Machine-learning estimates, not calculations

According to ML-estimated r2SCAN, interstitial Be with charge +2 in ZnS [F-43m] (zinc-blende) has a hopping barrier for long-range diffusion of 0.78 eV.
At the surrogate HSE06 level, vanadium migration by the interstitial mechanism in Ga2O3 [C2/m] (β-phase, charge +5) shows a migration barrier of 1.08 eV.
According to ML-HSE, diffusion of interstitial vanadium in rhombohedral AlLaO3 (q=+3) has a migration barrier of 1.86 eV.
At the surrogate r2SCAN level, Lu migration by the vacancy mechanism in TiO2 [I41/amd] (anatase, on Ti's site, paired with a vacancy of Ti, charge -5) shows a long-range migration barrier of 2.32 eV.
At the ML-predicted r2SCAN level, interstitial P atoms carrying total charge +5 in AlN [P63mc] (wurtzite) shows a long-range migration barrier of 3.03 eV.
According to ML-r2SCAN, the S interstitial in the 0 charge state in SnO2 [P42/mnm] (rutile) has a kinetic barrier to long-range diffusion of 0.71 eV.
According to ML-estimated r2SCAN, W on the Zn site paired with a Zn vacancy with charge 0 in ZnTe (zinc-blende) has a long-range migration barrier of 1.72 eV.
According to ML-HSE06, interstitially diffusing K, q = +1 in ZrO2 [P42/nmc] (tetragonal) has a migration barrier of 1.59 eV.
At the ML-predicted r2SCAN level, the Ge interstitial carrying total charge -2 in GaSb (zinc-blende) shows a hopping barrier for long-range diffusion of 0.88 eV.
According to ML-r2SCAN, ruthenium migration by the interstitial mechanism in BN [F-43m] (zinc-blende, charge +3) has an energy barrier for diffusion (excluding formation) of 2.76 eV.
According to estimated HSE06, interstitial Ga in the +3 charge state in α-quartz SiO2 has an activation energy for migration of 0.19 eV.
According to ML-predicted HSE06, interstitially diffusing Co with charge 0 in GeO2 [P3121] (α-quartz) has a diffusion barrier of 0.33 eV.
At the ML-r2SCAN level, vacancy-assisted As on O sites (with V_O) [+1] in Al2O3 (θ-phase) shows a long-range migration barrier of 2.86 eV.
At the ML-r2SCAN level, vacancy-assisted Na on Co sites (with V_Co) in Co [P63/mmc] (hcp) shows an energy barrier for diffusion (excluding formation) of 1.21 eV.
At the surrogate r2SCAN level, the +1 state of interstitial In in WSe2 [P63/mmc] (bulk 2H) shows a rate-limiting migration barrier of 1.44 eV.
At the estimated r2SCAN level, the +5 state of interstitially diffusing As in InGaZnO4 [P2/m] (ordered crystalline) shows an energy barrier for diffusion (excluding formation) of 1.96 eV.